ML estimates for known or invented materials (not simulated directly).

When a dilute solid solution of silver in fcc Zn is calculated with ML-r2SCAN meta-GGA, the impurity solution energy relative to its pure element is 0.2 eV.
We ran ML-r2SCAN meta-GGA on orthorhombic GaBiO3 (Pnma) and found that its electron band mass is 0.6 m0.
When a (010) slab of orthorhombic LaPS3 (Pna21) (from the bulk band edges) is calculated with ML-HSE06 hybrid DFT, the valence band maximum below the vacuum level is 5.9 eV.
When triclinic V8NbP7Se40 (P-1) is calculated with ML-r2SCAN and r2SCAN+rVV10, the static dielectric constant ε0 is 10.
When Na6H4S (Cmcm) is calculated with ML-r2SCAN+rVV10, the mh is 2.8 m0.
We ran ML-r2SCAN meta-GGA on NaCH2ON5·2H2O (C2/c) (remark: without LO-TO splitting) and found that its highest Γ-point phonon frequency is 3471 1/cm.
We ran ML-r2SCAN+rVV10 on copper-silicon-nitrogen-hydrogen glass (66 at.% Cu, 10 at.% Si, 16 at.% N and 8 at.% H, 3.048 g/cm3) (remark: a learned potential made the glass) and found that its formation energy is 0.3 eV per atom.
We ran ML-r2SCAN with HSE06 band edges on Nb3Os on InGaAs2(001) (remark: this method failed a lab check) and found that its n-type SBH is -0.1 eV.
We ran ML-r2SCAN meta-GGA on rhombohedral Fe6Al5La2SiC (R3m) and found that its bulk modulus B0 is 96 GPa.
We ran ML-r2SCAN meta-GGA on a film of EuSi2 on Ge (111) and found that its interface energy per unit area is -0.1 J/m2.
We ran ML-r2SCAN+U on Li6V2Pd6O13 (P4/ncc) and found that its E_form is -1.6 eV per atom.
We ran ML-r2SCAN+rVV10 on silicon-antimony-selenium-sulfur glass (8 at.% Si, 26 at.% Sb, 64 at.% Se and 2 at.% S) (remark: a learned potential made the glass) and found that its E is 17 GPa.
When P-31c Ti6O(10-10) on R-3 CaPdF6(11-20), fit 2 is calculated with ML-r2SCAN+rVV10 with HSE06 band edges (remark: this method failed a lab check), the n-type SBH is 0.9 eV.
When tetragonal BaLi2GeS4 (I-42m) is calculated with an ML model of an optimally tuned hybrid with spin-orbit coupling, the estimated band gap is 4.1 eV.
We ran ML-r2SCAN+U on triclinic Co2NiBaF8 (P1) (remark: without LO-TO splitting) and found that its highest Γ-point phonon frequency is 506 1/cm.
We ran ML-r2SCAN with HSE06 band edges on Nb4N5 on BeTe(110) (remark: this method failed a lab check) and found that its n-type SBH is 1.9 eV.
When the (001) surface of Cs2S5 (P212121) (from the bulk band edges) is calculated with ML-HSE06 hybrid DFT, the valence band maximum below the vacuum level is 4.7 eV.
When tetragonal LaOF (100) deposited on eulytite-type Bi4Ge3O12 (100) is calculated with ML-r2SCAN+rVV10 with HSE06 band edges, the ΔEv (LaOF relative to Bi4Ge3O12) is 0.3 eV.
We ran ML-r2SCAN meta-GGA on rhombohedral InSb2Se4 (R-3m) and found that its room-temperature resistivity is 206 micro-ohm cm.
We ran an ML model of a dielectric-dependent hybrid with spin–orbit coupling on a LaAl0.75Sc0.25O3/Sr0.5Pb0.5Sn0.75Ti0.25O3 heterostructure on PbZr0.5Hf0.5O3(001) (remark: this method failed a lab check) and found that its ΔEc (Sr0.5Pb0.5Sn0.75Ti0.25O3 relative to LaAl0.75Sc0.25O3) is -1.3 eV.
When monoclinic C10H13N5OS (C2) is calculated with ML-r2SCAN+rVV10, the shear elastic modulus is 5 GPa.
When a neutral Si vacancy in CaIrSi (P213) (Si-rich) is calculated with ML-r2SCAN meta-GGA, the defect formation enthalpy ΔHf is 3.4 eV.
When a (101) slab of orthorhombic GaCuY (Pnma) is calculated with ML-r2SCAN meta-GGA, the NH3 adsorption energy using the regularized-restored SCAN (r²SCAN) functional is -1.0 eV.
When orthorhombic Al2Ru3In (Cmmm) is calculated with ML-DFT (PBEsol), the estimated band gap is 0.0 eV.